Sr11Si3Sn3O20 (P21) | ML-r2SCAN | ε(0): 15.3
Cu2BeGeTeO3 (No. 1) | ML-r2SCAN | ε(0): 12.0